compound & space group & functional & visible light transmittance of a 10 nm film [%] \\
\hline
Pt4Bi & C2221 & ML-DFT-r2SCAN & 15.5 \\
Dy3Ir2Zn & P4/mmm & ML-DFT-r2SCAN & 38.0 \\
La3IrPd2 & Cmmm & ML-DFT-r2SCAN & 22.6 \\
skutterudite RuSb$_{3}$ & - & ML-DFT-r2SCAN & 21.0 \\
tetragonal BaSn$_{2}$Bi$_{4}$Ir & I4/mmm & ML-r2SCAN+rVV10 & 19.6 \\
tetragonal Ba$_{3}$SrGa$_{6}$Cu$_{2}$ & P4mm & ML-DFT-r2SCAN & 29.1 \\
hexagonal Pd$_{2}$MoSi & P6$_{3}$/mmc & ML-DFT-r2SCAN & 18.0 \\
CaScMnBe2CoGe2 & P2/m & ML-DFT-r2SCAN & 28.1 \\
orthorhombic RhSbSe & Pmn2$_{1}$ & ML-DFT-r2SCAN & 19.6 \\
cubic SiNbIn$_{4}$ & F$\bar{4}$3m & ML-DFT-r2SCAN & 14.2 \\
rhombohedral Zr$_{7}$Sc$_{4}$B$_{3}$C$_{4}$ & R$\bar{3}$m & ML-DFT-r2SCAN & 32.4 \\
monoclinic V$_{5}$W$_{2}$Mo$_{4}$ & C2/m & ML-DFT-r2SCAN & 16.0 \\
Hf4C2BiSe & Pmmm & ML-DFT-r2SCAN & 32.9 \\
ScRu3P4 & Cmcm & ML-DFT-r2SCAN & 25.0 \\
MgAg7B8Rh16 & R3m & ML-DFT-r2SCAN & 29.2 \\
Mg2SbAg8 & C2/m & ML-r2SCAN+rVV10 & 28.5 \\